{"compound": "orthorhombic Sc3AuPtIn3", "space_group": "Imma", "method": "ML-r2SCAN", "daylight transmission at 10 nm thickness [%]": 25.4}